{"compound": "cubic Fe(100) on orthorhombic AlO2H(100)", "method": "ML-r2SCAN+rVV10", "remark": "this method failed a lab check", "W_sep [J/m2]": 0.66}
{"compound": "Bi2Se3 monolayer/Co(10-10) interface", "method": "ML-r2SCAN+rVV10", "unrelaxed work of adhesion [J/m2]": 3.24}
{"compound": "Zn3Ga3SbSi2O14", "space_group": "P-1", "method": "ML-DFT (r2SCAN)", "average linear thermal expansivity at T = 300 K [×10⁻⁶ K⁻¹]": 3.8}
{"compound": "In0.3125Al0.5Ga0.1875As–Ga0.875In0.125P heterointerface, (110) orientation, at the in-plane lattice constant of Ge", "method": "ML-HSE06 + spin-orbit coupling", "remark": "this method failed a lab check", "ΔE_c (In0.125Ga0.875P relative to In0.3125Al0.5Ga0.1875As) [eV]": 0.06}
{"compound": "NaIn3O6 (001)", "space_group": "Cm, monoclinic", "method": "ML-DFT (r2SCAN)", "surface energy σ [J/m2]": 0.62}
{"compound": "CsCeAgS3", "space_group": "Cmcm, orthorhombic", "method": "ML-r2SCAN+rVV10", "compression modulus [GPa]": 34.0}
{"compound": "Ga0.5In0.5P–Al0.5625Ga0.4375As0.9375Sb0.0625 heterointerface, (001) orientation, at the in-plane lattice constant of GaAs", "method": "ML-HSE06 + spin-orbit coupling", "remark": "this method failed a lab check", "ΔE_v (In0.5Ga0.5P relative to Al0.5625Ga0.4375As0.9375Sb0.0625) [eV]": -0.31}
{"compound": "TmTa3O9 (10-1)", "space_group": "P2_1/m, monoclinic", "system": "from the bulk band edges", "method": "ML-DFT (r2SCAN)", "remark": "4f levels left out", "ionization potential (IP) [eV]": 6.88}
{"compound": "body-centered cubic aluminium (211)", "method": "ML-r2SCAN+rVV10", "WF [eV]": 4.20}
{"compound": "amorphous Si96Ni4 oxynitride with 14% N", "method": "ML-r2SCAN+rVV10", "remark": "a learned potential made the glass", "formation energy relative to the pure elements [eV/atom]": -2.61}
{"compound": "amorphous ZrPNaOx (Zr:P:Na = 55:29:16)", "method": "ML-r2SCAN+rVV10", "remark": "a learned potential made the glass", "density ρ [g/cm3]": 4.11}
{"compound": "Sm2Co(SO4)2(TeO3)2", "space_group": "P-1, triclinic", "system": "at 300 K", "method": "ML-r2SCAN+U", "κ_lat without phonon-isotope scattering [W/(m K)]": 1.32}
{"compound": "tetragonal AlInP2(001) [zincblende (100)] on monoclinic Cu2SiSe3(010), coincidence cell 2", "method": "ML-r2SCAN+rVV10 with HSE06 band edges", "ΔE_v (AlInP2 relative to Cu2SiSe3) [eV]": -0.44}
{"compound": "P21/c Sr2B2O5(100) on R3m GeTe(11-20)", "method": "ML-r2SCAN+rVV10 with HSE06 band edges", "ΔE_v (Sr2B2O5 relative to GeTe) [eV]": -3.19}
{"compound": "ordered ZnSe0.8S0.2", "space_group": "R3m, rhombohedral", "system": "S and Se on each other's sites, charge: 0", "method": "ML-DFT (r2SCAN)", "antisite pair formation energy (nearby sites) [eV]": -0.10}
{"compound": "I4/mmm WSi2(001) on F-43m BAs(110)", "method": "ML-r2SCAN+rVV10 with HSE06 band edges", "remark": "this method failed a lab check", "Schottky barrier to the conduction band [eV]": 1.41}
{"compound": "Ti2TcNiCuGa", "space_group": "P3m1", "method": "ML-DFT (r2SCAN)", "compression modulus [GPa]": 180}
{"compound": "HfGe/O-terminated diamond(001) Schottky junction", "method": "ML-r2SCAN with HSE06 band edges", "remark": "this method failed a lab check", "Schottky barrier to the conduction band [eV]": 3.00}
{"compound": "Sr2Zn7B4TeO18", "space_group": "Fm-3m, cubic", "method": "ML-r2SCAN, without spin-orbit coupling, over all directions", "conduction-band effective mass [m₀]": 0.44}
{"compound": "amorphous Zr–Cu (86 at.% Zr and 14 at.% Cu)", "method": "ML-DFT (r2SCAN)", "remark": "a learned potential made the glass", "density ρ [g/cm3]": 6.72}
{"compound": "Ra2CoSi2O7", "space_group": "C2/c", "method": "ML-r2SCAN+U", "remark": "without LO-TO splitting", "maximum zone-center phonon frequency (no LO-TO splitting) [cm⁻¹]": 1003}
{"compound": "K in Ru at 550 K", "method": "ML-DFT (r2SCAN)", "ΔG_seg at grain boundaries [eV]": -1.74}
{"compound": "Mg3IrGa (11-20)", "space_group": "R3, rhombohedral", "method": "ML-r2SCAN+rVV10", "WF [eV]": 3.63}
{"compound": "CsRb2Mg3As2PO12", "space_group": "Cmce", "method": "ML-DFT (r2SCAN)", "remark": "without LO-TO splitting", "maximum zone-center phonon frequency (no LO-TO splitting) [cm⁻¹]": 1060}